Surrogate-model predictions for materials that may not exist (not first-principles results):

Crystal	Symmetry	System	Functional	ω at 50% κ_ph accumulation [1/cm]
cubic PbSrMgWO6	F-43m, #216	T/K = 300	ML-DFT (r2SCAN)	94
Mg4P6N12O	I-43m	at 300 K	ML-DFT (r2SCAN)	92
monoclinic Y2MnHfO6	P21/c, #14	T/K = 300	ML-r2SCAN+U	55.8
chalcopyrite MgSnSb2	-	T/K = 300	ML-r2SCAN+rVV10	25.8
orthorhombic LiNiSbO4	Pmc21, #26	T/K = 300	ML-r2SCAN+U	70.2
SrMgCoN2	C2/m	at 300 K	ML-DFT (r2SCAN)	60.5
triclinic YBiP2O8	P-1, #2	T/K = 300	ML-DFT (r2SCAN)	52.5
hexagonal Lu3AgSiS7	P63, #173	T/K = 300	ML-DFT (r2SCAN)	33.1